Machine-learning estimates, not calculations

| crystal | space group | case | method | remark | result |
|---|---|---|---|---|---|
| α-quartz SiO2 | P3221 | F_O-Cu_i complex | ML-predicted HSE06 | shallow levels aren't counted | transition level above valence band (+2/0) 3.35 eV |
| 4H-SiC | - | 1NN complex of the Na interstitial with Au on the Si sublattice | ML-estimated HSE06 | shallow levels aren't counted | 0/-1 ionization level above the VBM 1.36 eV |
| ceria (CeO2) | Fm-3m | nearest-neighbour pair of W on the Ce sublattice and one Ga atom in place of a host Ce atom | estimated HSE06 | shallow levels aren't counted | -1/-2 ionization level above the VBM 3.41 eV |
| diamond cubic Si | Fd-3m | one Fe atom in an interstitial position next to an extra O atom between lattice sites | ML-HSE06 | shallow levels aren't counted | +1/0 charge-state transition energy above the VBM 0.75 eV |
| beta-Ga2O3 | - | substitutional Zn on the Ga site as a nearest neighbour of one Cl atom in an interstitial position | estimated HSE06 | shallow levels aren't counted | transition level above valence band (0/-1) 3.28 eV |
| bixbyite In2O3 | - | Te-on-O substitution next to W on the In sublattice | ML-estimated HSE06 | shallow levels aren't counted | E(+2/+1) − E_VBM 2.47 eV |
| wurtzite GaN | - | nearest-neighbour configuration of the C_Ga substitutional defect and a single Ga interstitial | ML-predicted HSE06 | shallow levels aren't counted | position of the +2/+1 level above the VBM 2.48 eV |
| corundum (Al2O3) | - | substitutional Li on the Al sublattice next to an extra, interstitial Cl atom | estimated HSE06 | shallow levels aren't counted | transition level for -2/-3 relative to the VBM 5.49 eV |
| m-HfO2 | - | As on Hf's site next to Ba on Hf's site | ML-HSE06 | shallow levels aren't counted | location of ε(-1/-3) above the valence band edge 3.81 eV |
| cubic diamond (C) | - | Cl_i defect as a nearest neighbour of the Cl interstitial | surrogate HSE06 | shallow levels aren't counted | position of the +1/0 level above the VBM 2.53 eV |
| zinc-blende SiGe | - | Ga_Si-H_Ge complex, an ordered alloy | ML-HSE06 | shallow levels aren't counted | energy of the -1/-2 transition above the valence band top 0.09 eV |
| C-type Sc2O3 | - | S_O-V_O complex | ML-predicted HSE06 | shallow levels aren't counted | thermodynamic -1/-2 level above the valence band 5.64 eV |